Crystal & Symmetry & Functional & Predicted band gap [eV] \\
\hline
C22H23IN2O3 & P1, No. 1 & ML-HSE06 & 3.9 \\
Cs8Ga27Sb19 & R3, No. 146 & ML-HSE06 & 0.7 \\
Na3I2Cl & P-3m1 & ML-HSE06 & 4.7 \\
Al2WO4(TeO3)2 & Pnma, No. 62 & ML-HSE06 & 4.7 \\
Sn19Ge2N2 & I-43m, No. 217 & ML-HSE06 & 0.0 \\
Y7Al24Pd8S & P21/m, No. 11 & ML-HSE06 & 0.0 \\
Ga3W2Te7 & P-6, No. 174 & ML-DD-r2SCANH with spin-orbit coupling & 1.2 \\
PbCu2Ge2O7 & Cmcm & ML-HSE06 & 3.6 \\